Estimates, from a fitted model

Assume the ML-estimated coefficient of thermal conductivity of La0.85Ce0.15Pb3 is 22 W/(m K).